Machine-learning estimates, not calculations

TaAs(103) [I41md]/TiSi(110) [Pnma] stack by ML-estimated r2SCAN+rVV10 => work of separation 2.33 J/m²
CaZn2P2(10-11) [P-3m1]/InF3(01-12) [R-3c] stack by ML-estimated r2SCAN+rVV10 => work of separation 0.79 J/m²